compound, space group, system, functional, remark, result
Li4CaP2, R-3m, "P-site vacancy (VP), at the chemical potential limit most favorable to the defect", ML-r2SCAN with HSE06 band edges, further charges may be stable, formation energy with Fermi level in mid gap 0.23 eV
ZnV2O6, Pbcn, "Ge on V's site, in the growth that favours it most", ML-r2SCAN with HSE06 band edges, further charges may be stable, formation energy with Fermi level in mid gap 1.68 eV
Sr8B5N10I, Imma, "B-site vacancy (VB), at the chemical potential limit most favorable to the defect", ML-r2SCAN with HSE06 band edges, further charges may be stable, formation energy with Fermi level in mid gap 1.92 eV
SrCa4P8, C2/m, "N on the P site (NP), at the chemical potential limit most favorable to the defect", ML-r2SCAN with HSE06 band edges, further charges may be stable, formation energy with Fermi level in mid gap 1.38 eV
MgZn2N2, P-3m1, "interstitial Cu, in the growth that favours it most", ML-r2SCAN with HSE06 band edges, further charges may be stable, formation energy with Fermi level in mid gap 2.35 eV
CuGe12Si16P3, P1, H at an interstitial site (H_i), "an ML model of the study of a defect (r2SCAN, against HSE06's band edges)", further charges may be stable, "defect's formation energy in mid-gap, under the growth that favours it 1.24 eV"
Bi2ZnF12, P-1, "Zn-site vacancy (VZn), at the chemical potential limit most favorable to the defect", ML-r2SCAN+rVV10 with HSE06 band edges, further charges may be stable, formation energy with Fermi level in mid gap 3.88 eV
ordered BeSe0.5S0.5, I-42d, Ga on the Be site (GaBe), "an ML model of the study of a defect (r2SCAN, against HSE06's band edges, with one trapped carrier's self-interaction removed)", further charges may be stable, "defect's formation energy in mid-gap, under the growth that favours it 0.39 eV"
Ag2ZnSiTe4, I-42m, Fe on the Si site (FeSi), "an ML model of the study of a defect (r2SCAN+rVV10, against HSE06's band edges)", further charges may be stable, "defect's formation energy in mid-gap, under the growth that favours it 0.71 eV"
C38H30Ge2O2Pt, P-1, "Pt self-interstitial (Pt_i), at the chemical potential limit most favorable to the defect", ML-r2SCAN with HSE06 band edges, further charges may be stable, formation energy with Fermi level in mid gap 2.92 eV
Ag2Ga2Se3S, C2, vanadium on the Ga site, "an ML model of the study of a defect (r2SCAN, against HSE06's band edges, with one trapped carrier's self-interaction removed)", further charges may be stable, "defect's formation energy in mid-gap, under the growth that favours it 0.67 eV"
TlCu3Ti2S5, Cmcm, "Ti-site vacancy (VTi), at the chemical potential limit most favorable to the defect", ML-r2SCAN+rVV10 with HSE06 band edges, further charges may be stable, formation energy with Fermi level in mid gap 1.13 eV